Q: What does ML-r2SCAN meta-GGA give for LaIr₅/gallium phosphide (100)?
A: The interface energy E_int is -0.59 J/m2.

Q: What does ML-RPBE give for tetragonal MgCa₄O₅(1 0 1) surface [I4/m, tetragonal]?
A: The DFT-RPBE adsorption energy E_ads of Cl is -0.25 eV.

Q: What does ML-revTPSS give for monoclinic Pd₁₅GaIn₆Al₂ [C2/m, monoclinic]?
A: The predicted E_g is 0.00 eV.

Task: estimate the ML-r2SCAN+rVV10 result for monoclinic SrB₂O₄(0 1 1) surface [P2₁/c, monoclinic].
Answer: valence band maximum below the vacuum level 6.23 eV

Q: What does ML-r2SCAN meta-GGA give for a-SiO₂/a-HfO₂ (oxide layer: 50% Gd + 50% Tm) (remark: a learned potential made the glass; this method failed a lab check; the HfO2 is largely crystalline)?
A: The Vth change is -0.345 V.

Task: estimate the ML-HSE06 hybrid DFT result for a-Se₀.₇Sb₀.₃ (remark: a learned potential made the glass).
Answer: predicted E_gap (excl. tail states) 1.39 eV

Q: What does ML-r2SCAN+rVV10 give for orthorhombic TlRb₃Te₂ [Ibam, orthorhombic]?
A: The isotope-pure κ_ph at room temperature, averaged over directions (BTE, r2SCAN) is 0.45 W/(m K).

Q: What does ML-HSE06 hybrid DFT give for rhombohedral RhYSr₃O₆ [R3̄c, rhombohedral]?
A: The predicted E_g is 4.10 eV.